Surrogate-model predictions for known or invented materials.

Calculations on ZrCo$_{4}$Sn$_{6}$ intermetallic (I-42m) with ML-DFT-r2SCAN yield a mean imaginary part of the interband dielectric function from 800 to 2500 nm of 19.9.